a hexagonal NdGa2(10-11)/tetragonal ZrO2(100) stack, coincidence cell 2 was studied in ML-r2SCAN+rVV10 (remark: this method failed a lab check), where its work of separation equals 1.3 J/m².
a cubic KCl(110)/cubic CoAl(110) stack was studied in ML-r2SCAN+rVV10 (remark: this method failed a lab check), where its work of separation equals 0.5 J/m².
Within ML-r2SCAN+rVV10, a cubic BaMoO3(100)/trigonal CaMg2Bi2(01-11) stack, coincidence cell 4 (remark: this method failed a lab check) is found to have a work of separation of 1.2 J/m².
a cubic Li(100)/rhombohedral Ga2O3(0001) stack was studied in ML-r2SCAN+rVV10 (remark: this method failed a lab check), where its work of separation equals 2.7 J/m².
Within ML-r2SCAN+rVV10, a tetragonal Nb5Te4(110)/tetragonal AlGaAs2(100) [zincblende (110)] stack (remark: this method failed a lab check) is found to have a work of separation of 0.5 J/m².
P-6m2 MoP(10-10) on I4/mmm CaO2(001) was studied in ML-r2SCAN+rVV10 (remark: this method failed a lab check), where its work of separation equals 0.8 J/m².
F-43m BeS(100) on F-43m ZnTe(100) was studied in ML-r2SCAN+rVV10 (remark: this method failed a lab check), where its work of separation equals 1.0 J/m².
Within ML-r2SCAN+rVV10, a rhombohedral KHoS2(0001)/rhombohedral In6WO12(0001) stack (remark: this method failed a lab check) is found to have a work of separation of 0.4 J/m².